Neural-network predictions (not first-principles results)

With ML-r²SCAN+rVV10, we obtain for Cs2Al2O3(O2) in Cm, monoclinic an effective mass of electrons of 1.67 m_e.

With ML-r²SCAN+rVV10, we obtain for Rb21In2Si3As9P4 in P-3m1, trigonal an effective mass of electrons of 0.33 m_e.

Calculations on KS in C2/m, monoclinic (carriers: electrons) with ML-HSE06 with spin-orbit coupling where it matters, over all directions yield an effective mass of electrons of 0.60 m_e.

Calculations on KVMoS6 in P-31c, trigonal with ML-r2SCAN yield an effective mass of electrons of 2.08 m_e.